## Pt (001)/PbF₂ (111) (fluorite type) stack
ML-r²SCAN+rVV10 with HSE06 band edges results
n-type Schottky barrier: 3.21 eV

## Sn (100)/YF₃ (010) (β-YF3 type) stack
ML-r²SCAN+rVV10 with HSE06 band edges results
n-type Schottky barrier: 3.74 eV

## Sr (111)/LiTaO₃ (112̄0) (lithium niobate type) stack
ML-r²SCAN+rVV10 with HSE06 band edges results
n-type Schottky barrier: 0.53 eV

## W (110)/Y₂O₃ (110) (bixbyite type) stack
ML-r²SCAN+rVV10 with HSE06 band edges results
n-type Schottky barrier: 1.78 eV

## Mo (110)/CaO (001) (rock salt type) stack
ML-r²SCAN+rVV10 with HSE06 band edges results
n-type Schottky barrier: 2.04 eV

## TiAl(101) on Al2SiO5(001) (andalusite structure)
ML-r²SCAN+rVV10 with HSE06 band edges results
n-type Schottky barrier: 2.97 eV

## RuAl (110)/Nb₂O₅ (110) (B-type pentoxide type) stack
ML-r²SCAN+rVV10 with HSE06 band edges results
n-type Schottky barrier: 0.85 eV

## In (101)/LiAlO₂ (100) (γ-LiAlO2 type) stack
ML-r²SCAN+rVV10 with HSE06 band edges results
n-type Schottky barrier: 2.12 eV

## Re(0001) on YOF(0001) (rhombohedral oxyfluoride structure)
ML-r²SCAN+rVV10 with HSE06 band edges results
n-type Schottky barrier: 2.97 eV

## Ni (001)/BaO-terminated BaSnO₃ (001) (cubic perovskite type) stack
ML-r²SCAN+rVV10 with HSE06 band edges results
n-type Schottky barrier: -0.28 eV

## Pb (111)/TeO₂ (100) (paratellurite type) stack
ML-r²SCAN+rVV10 with HSE06 band edges results
n-type Schottky barrier: 1.59 eV

## Os (0001)/LiGaO₂ (100) (β-NaFeO2 type) stack
ML-r²SCAN+rVV10 with HSE06 band edges results
n-type Schottky barrier: 1.88 eV

## Pb (111)/TiO₂ (110) (brookite structure) stack
ML-r²SCAN+rVV10 with HSE06 band edges results
n-type Schottky barrier: 0.43 eV

## K (110)/MgGa₂O₄ (001) (spinel type) stack
ML-r²SCAN+rVV10 with HSE06 band edges results
n-type Schottky barrier: 0.22 eV

## Ni (001)/BaF₂ (110) (fluorite type) stack
ML-r²SCAN+rVV10 with HSE06 band edges results
n-type Schottky barrier: 3.48 eV

## Cd (0001)/Sr₂TiO₄ (001) (K2NiF4 type) stack
ML-r²SCAN+rVV10 with HSE06 band edges results
n-type Schottky barrier: 0.87 eV

## Sn (100)/Y₂O₃ (110) (bixbyite type) stack
ML-r²SCAN+rVV10 with HSE06 band edges results
n-type Schottky barrier: 2.09 eV

## Ga(010) on Sr-ended SrZrO3(101) (orthorhombic perovskite structure)
ML-r²SCAN+rVV10 with HSE06 band edges results
n-type Schottky barrier: 1.42 eV

## Cd (0001)/ScPO₄ (100) (zircon type) stack
ML-r²SCAN+rVV10 with HSE06 band edges results
n-type Schottky barrier: 1.57 eV

## Al (001)/Mg₂SiO₄ (100) (olivine type) stack
ML-r²SCAN+rVV10 with HSE06 band edges results
n-type Schottky barrier: 2.71 eV

## Ru (0001)/SiC (110) (zinc blende structure) stack
ML-r²SCAN+rVV10 with HSE06 band edges results
n-type Schottky barrier: 0.75 eV

## Cr (110)/LaScO₃ (001) (orthorhombic perovskite type) stack
ML-r²SCAN+rVV10 with HSE06 band edges results
n-type Schottky barrier: 1.44 eV

## Cu₃Au (111)/Y₂SiO₅ (1̄11) (X2 oxyorthosilicate type) stack
ML-r²SCAN+rVV10 with HSE06 band edges results
n-type Schottky barrier: 3.21 eV

## Bi (0001)/Y₂Si₂O₇ (111) (thortveitite type) stack
ML-r²SCAN+rVV10 with HSE06 band edges results
n-type Schottky barrier: 3.00 eV

## CuPd (110)/Ca-terminated CaSnO₃ (010) (orthorhombic perovskite type) stack
ML-r²SCAN+rVV10 with HSE06 band edges results
n-type Schottky barrier: 1.05 eV

## Ir(001) on Ga2O3(100) (β-gallia structure)
ML-r²SCAN+rVV10 with HSE06 band edges results
n-type Schottky barrier: 0.85 eV

## Ti(0001) on NaF(110) (rock salt structure)
ML-r²SCAN+rVV10 with HSE06 band edges results
n-type Schottky barrier: 1.56 eV

## Au (111)/ZnF₂ (110) (rutile type) stack
ML-r²SCAN+rVV10 with HSE06 band edges results
n-type Schottky barrier: 1.50 eV

## Ag (001)/BN (0001) (layered boron nitride structure) stack
ML-r²SCAN+rVV10 with HSE06 band edges results
n-type Schottky barrier: 2.68 eV

## Ag (001)/MgTiO₃ (101̄4) (ilmenite type) stack
ML-r²SCAN+rVV10 with HSE06 band edges results
n-type Schottky barrier: 1.08 eV

## Pt₃Sn (111)/Ca-terminated CaSnO₃ (010) (orthorhombic perovskite type) stack
ML-r²SCAN+rVV10 with HSE06 band edges results
n-type Schottky barrier: 1.09 eV

## Ni(111) on KBr(001) (rock salt structure)
ML-r²SCAN+rVV10 with HSE06 band edges results
n-type Schottky barrier: 2.15 eV